| Compound | Theory | Remark | Formation energy [eV/atom] |
|---|---|---|---|
| amorphous Ge23Si24Se53 | ML-r²SCAN+rVV10 | a learned potential made the glass | -0.22 |
| Fe0.69Co0.24Hf0.07 glass | ML-r2SCAN | a learned potential made the glass | 0.05 |